Machine-learning estimates, not calculations

## face-centered cubic Ni (110)/hexagonal WC (112̄0) interface
estimated r2SCAN+rVV10 results
work of separation (WoS): 4.08 J m-2

## tetragonal MnIr (112)/β-Mo₂N (100) interface
estimated r2SCAN+rVV10 results
work of separation (WoS): 3.61 J m-2

## Imma BaAg2(112) on F-43m ZnS(110)
estimated r2SCAN+rVV10 results
remark: this method failed a lab check: work of separation
work of separation (WoS): 0.83 J m-2

## hexagonal AuSn (0001)/orthorhombic OsP₂ (010) interface
estimated r2SCAN+rVV10 results
remark: this method failed a lab check: work of separation
work of separation (WoS): 1.77 J m-2

## NaCl-type ThGe (100)/hexagonal WN (101̄0) interface
estimated r2SCAN+rVV10 results
work of separation (WoS): 1.76 J m-2

## hexagonal Hf₅Si₃ (0001)/hexagonal Si₃N₄ (0001) interface
estimated r2SCAN+rVV10 results
remark: this method failed a lab check: work of separation
work of separation (WoS): 4.19 J m-2

## tetragonal WSi₂ (001)/rhombohedral TlBiTe₂ (101̄4) interface
estimated r2SCAN+rVV10 results
remark: this method failed a lab check: work of separation
work of separation (WoS): 1.37 J m-2

## TaN (101̄1) (P6̄2m)/orthorhombic Ru₂Si (001) interface
estimated r2SCAN+rVV10 results
work of separation (WoS): 3.34 J m-2

## hexagonal MoS₂ (0001)/monoclinic YTaO₄ (001) interface
estimated r2SCAN+rVV10 results
work of separation (WoS): 0.32 J m-2

## bcc Li (111)/cubic Si (111) interface
estimated r2SCAN+rVV10 results
remark: this method failed a lab check: work of separation
work of separation (WoS): 2.43 J m-2

## I4/mcm Mo5Si3(100) on I4/mmm PbF4(001)
estimated r2SCAN+rVV10 results
remark: this method failed a lab check: work of separation
work of separation (WoS): 5.17 J m-2

## rhombohedral Bi₃Se₄ (0001)/rhombohedral RbNdO₂ (0001) interface
estimated r2SCAN+rVV10 results
remark: this method failed a lab check: work of separation
work of separation (WoS): 0.3 J m-2